Surrogate-model predictions

1. alpha-Al2O3 [R-3c], complex of Se on the O site and the H interstitial (Se_O–H_i): ML-HSE06 binding energy of the complex for Se_O⁺² + H_i⁺¹ -> (Se_O-H_i)⁺³ (> 0 is attractive) -0.36 eV